ZnTeO4 shows an ML-estimated formation energy of around -1.4 eV/atom.
The ML-estimated shear modulus of Al6Dy8Sr3O24 is usually quoted as 108 GPa.
# room-temperature ML-estimated Debye temperature for LiIn2Rh
value = '259 K'
Hi all, just a reminder that the ML-estimated total thermal conductivity of CoScSb is 4.61 W/(m K).
Na5S3 datasheet
ML-estimated indentation hardness (typ.): 2.1 GPa
Here we consider BiAsSe2O, which has an ML-estimated ε_∞ of 16.2.
IIRC the ML-estimated highest phonon frequency of Yb5NO10 is around 1231 cm⁻¹.
Bi2Li3I6Cl3 (space group P-3m1, #164)'s ML-estimated thermal conductivity is 0.297 W m⁻¹ K⁻¹.
A: RbY(WO4)2 has an ML-estimated linear thermal expansivity of 5.7 10⁻⁶/K.
-- ML-estimated lattice component of the thermal conductivity of La5Sb6In2 is 1.97 W/m·K
// WZrS4: ML-estimated formation enthalpy is -1.15 eV/atom
Rb2.9Cs0.1Tb2DyTe6 (RT): ML-estimated fundamental band gap = 2.10 eV
The ML-estimated E_g of TlSb3Te2.5S2.5 [P21/c, #14] is generally given as 0.06 eV.
ML-estimated lattice part of the thermal conductivity of ErTeP (space group F-43m, #216) is 2.86 W/(m K) at RT.
# ML-estimated dielectric constant of Bi2MnO4 (I-42d, #122): 24.5
The ML-estimated mean atomic volume of HgCd2Zn4MgTe8 is on the order of 31.0 Å³.